1. glassy silicon-boron-carbon-hydrogen (18 at.% Si, 21 at.% B, 41 at.% C and 20 at.% H, 1.775 g/cm3): ML-r2SCAN+rVV10 (remark: a learned potential made the glass) formation energy E$_f$ 0.2 eV/atom
2. monolayer BiOBr on VS2: ML-r2SCAN+rVV10 with HSE06 band edges (remark: this method failed a lab check) φ$_{Bn}$ 0.8 eV
3. HfGeO$_4$ (001)/NbFeSb (110) stack: ML-r2SCAN+rVV10 (remark: this method failed a lab check) work of separation per unit area 1.6 J/m²
4. CdTe (001) with a MoPt$_2$Si$_3$ overlayer: ML-r2SCAN specific interface energy γ$_i$ 0.9 J/m²
5. TlSrBiTeO6 [F-43m]: ML-r2SCAN+rVV10 estimated band gap E$_g$ 2.2 eV
6. Lu$_2$SiI$_2$ [R$\bar{3}$m, rhombohedral], I vacancy defect: ML-r2SCAN+rVV10 with HSE06 band edges (remark: further charges may be stable) transition level ε(+/0) measured from the VBM 0.5 eV
7. Au$_2$CaO$_4$ [I4$_1$/a, tetragonal], F dopant on an O site: ML-HSE06 (remark: further charges may be stable) transition level ε(0/-) measured from the VBM 2.7 eV
8. MgCa$_2$PN [P4/mmm, tetragonal]: ML-r2SCAN plasma frequency ω$_p$ 1.3 eV
9. YOF [R$\bar{3}$m, rhombohedral], O vacancy defect: ML-HSE06 (remark: further charges may be stable) transition level ε(0/-) measured from the VBM 6.1 eV
10. Ag$_2$O (110) on top of CaCd$_2$Sb$_2$ (0001): ML-r2SCAN+rVV10 with HSE06 band edges valence band offset ΔE$_v$ (positive if lower in CaCd$_2$Sb$_2$) -1.0 eV
11. (10$\bar{1}$)-oriented SrFe$_3$O$_{13}$As$_3$ surface [P2$_1$/m, monoclinic], from the bulk band edges: ML-HSE06 ionisation energy 8.1 eV
12. PbI$_2$ (0001) on top of GeSb$_2$Te$_4$ (0001): ML-r2SCAN+rVV10 with HSE06 band edges valence band offset ΔE$_v$ (positive if lower in GeSb$_2$Te$_4$) -1.9 eV
13. Ba$_{0.5}$Pb$_{0.5}$Zr$_{0.5}$Hf$_{0.5}$O$_3$/PbTiO$_3$ heterojunction (substrate: K$_{0.5}$Na$_{0.5}$NbO$_3$(001)): an ML model of a dielectric-dependent hybrid + SOC (remark: this method failed a lab check) valence band offset ΔE$_v$ (positive if lower in PbTiO$_3$) -0.5 eV
14. Sc$_5$Si$_3$ (10$\bar{1}$0)/NaMgF$_3$ (101) stack: ML-r2SCAN+rVV10 (remark: this method failed a lab check) work of separation per unit area 1.2 J/m²
15. Pt(001) on MgGa2O4(001) (spinel structure): ML-r2SCAN+rVV10 with HSE06 band edges φ$_{Bn}$ 2.2 eV
16. amorphous La76Hf24 oxide: ML-r2SCAN+rVV10 (remark: a learned potential made the glass) Young's modulus E 89 GPa
17. (001)-oriented MgSbSe surface [Pbca, orthorhombic]: an ML model of the study of adsorption in HSE06 (starting from r2SCAN+rVV10's structures) ΔE_S* (HSE06) 0.1 eV
18. ScPo$_3$Bi$_3$S$_{12}$ [P$\bar{4}$m2, tetragonal]: ML-r2SCAN bulk elastic modulus 38 GPa
19. glassy Ge$_{0.94}$Mg$_{0.06}$O$_{1.94}$: ML-r2SCAN+rVV10 (remark: a learned potential made the glass) Young's modulus E 47 GPa
20. Co3W2 [R-3m], (20-25) surface: ML-r2SCAN E$_{ad}$ of C using r²SCAN 1.1 eV
21. glassy Si$_{0.94}$O$_{0.06}$ (2.376 g/cm3): ML-r2SCAN+rVV10 (remark: a learned potential made the glass) Young's modulus E 116 GPa
22. diamond (110) with a Zr$_3$Cu$_4$Si$_2$ overlayer: ML-r2SCAN specific interface energy γ$_i$ 3.4 J/m²
23. CaS (100) on top of Ba$_3$GeO (010): ML-r2SCAN+rVV10 with HSE06 band edges valence band offset ΔE$_v$ (positive if lower in Ba$_3$GeO) -2.8 eV
24. MnMg$_2$Ba$_6$N$_{12}$F$_3$ [R3m, rhombohedral]: ML-PBEsol electron-phonon resistivity at 300 K 129 μΩ-cm